crystal  space group  system  functional  result
Hf2AlCo2  C2/m  (001) surface  an ML model of the study of adsorption in HSE06 (starting from r2SCAN's structures)  S adsorption energy (HSE06) -3.02 eV
HfZrS4  Cmmm  (110) surface  ML-RPBE  ΔE_COOH* (RPBE) 0.32 eV
chalcopyrite copper indium telluride  -  (1 1 0) slab  ML-BEEF-vdW, on RPBE's structures  BEEF-vdW adsorption energy of CO -0.44 eV
CuGeO5Pb  I4mm, #107  (2 1 1) slab  ML-r2SCAN meta-GGA  ΔE_H* (r2SCAN) -2.01 eV